ML-r²SCAN predicts that SrMg₅O₆ (space group C2/m) has a zero-point energy of 63.5 meV atom⁻¹.
ML-r2SCAN+U gives Li2Mn(SO4)2 (space group P21/c) a zero-point energy of 92 meV atom⁻¹.
ML-r2SCAN+rVV10 predicts that Na2CuH24C6N3Cl9 (space group I-4) has a zero-point energy of 190 meV atom⁻¹.
ML-r2SCAN+rVV10 predicts that CrSb₂S₆ (space group R3) has a zero-point energy of 38.4 meV atom⁻¹.
ML-r²SCAN gives double perovskite LiLa₂MoO₆ a zero-point energy of 58.3 meV atom⁻¹.
ML-r2SCAN+rVV10 predicts that MgAl₂F₈ (space group C2/c) has a zero-point energy of 69.2 meV atom⁻¹.
ML-r2SCAN+rVV10 gives Sr₂Mg₆BeSn₃Ge₃Sb₁₄ (space group R3) a zero-point energy of 27.1 meV atom⁻¹.
ML-r²SCAN predicts that Tl₂HgS₂ (space group P-1) has a zero-point energy of 19.9 meV atom⁻¹.